Rough figures, taken from calculations and perturbed at random

A nearest-neighbor pair of the Zn vacancy and a Cu_Zn substitution in wurtzite ZnO was studied in approximate HSE06, where its -1/-2 transition level relative to the CBM (downward) equals 1.43 eV. A vacant N site in wurtzite AlN was studied in approximate HSE06, where its CBM-referenced depth of ε(+1/0) equals 1.76 eV. Within approximate HSE06, Be on Ga's site next to Mg on Ga's site in β-Ga2O3 is found to have a ε(0/-1) measured down from the conduction band edge of 2.9 eV. Within approximate HSE06, interstitial H beside Al in place of one Zr atom in monoclinic ZrO2 (remark: the host may rearrange around Al_Zr–H_i(+2)) is found to have a E_C − ε(+2/+1) of 4.39 eV. The 1NN complex of one B atom in place of a host C atom with an interstitial H atom in 4H-SiC (space group P63mc) was studied in approximate HSE06 (remark: at or just beyond a band edge in HSE06), where its transition level below conduction band (+1/0) equals 3.39 eV. Within approximate HSE06, Cl on O's site next to Mg on Cu's site in cuprite Cu2O (remark: Cl_O–Mg_Cu can rearrange into a lower defect) is found to have a charge transition level (+2/+1) below the conduction band minimum of 1.46 eV. Within approximate HSE06, one Ga atom in place of a host Mg atom paired with the O vacancy at nearest-neighbour distance in rock-salt MgO is found to have a E_C − ε(+1/0) of 0.82 eV. The nearest-neighbour pair of a single Be atom replacing C and O substituting for C in cubic diamond (C) was studied in approximate HSE06, where its transition level below conduction band (-1/-2) equals 0.35 eV. Within approximate HSE06, the nearest-neighbour configuration of interstitial Cu and C substituting for O in monoclinic HfO2 (remark: C_O–Cu_i(+5) may not be converged; the host may rearrange around C_O–Cu_i(+4); a level of C_O–Cu_i may be missing) is found to have a ε(+5/+4) measured down from the conduction band edge of 3.18 eV. The Mg_Hf-W_Hf pair in HfZrO4 (space group Pc) (an ordered alloy) was studied in approximate HSE06, where its 0/-1 level below the conduction band minimum equals 2.16 eV. Cu on Ga's site next to Ga on As's site in zinc-blende GaAs was studied in approximate HSE06 (remark: Cu_Ga–Ga_As can rearrange into a lower defect), where its charge transition level (0/-1) below the conduction band minimum equals 1.05 eV.